Output of a DFT surrogate for possibly hypothetical materials (not first-principles results).

## In0.75Al0.25As0.5625P0.4375/GaAsSb (93.75% Sb), pseudomorphic on InP(001)
ML-HSE06 + spin-orbit coupling results
remark: this method failed a lab check
electron barrier from the first layer into the second: 0.5 eV

## V3Pt on an InAlAs2(001) substrate
ML-r2SCAN with HSE06 band edges results
remark: this method failed a lab check
electron barrier: 0.6 eV

## Ti32Sn8P7SeN16 [P-6]
ML-DFT-r2SCAN results
estimated band gap: 0.0 eV

## a-(In2O3)0.619(Li2O)0.15(SnO2)0.23
ML-r2SCAN+rVV10 results
remark: a learned potential made the glass
formation energy: -1.8 eV/atom